Machine-learning estimates, not calculations

A Be interstitial beside Fe at a Hf site in HfZrO4 (Pc) (an ordered alloy) was studied in ML-estimated HSE06 (remark: shallow levels aren't counted), where its position of the -3/-4 level above the VBM equals 5.58 eV.